crystal	space group	case	functional	4ph percentage of the scattering rate of heat-carrying modes
SnSr<sub>3</sub>S<sub>4</sub>	R3m	for T = 300 K	ML-r2SCAN	15
GaCaSiH	P3m1	for T = 300 K	ML-r2SCAN	10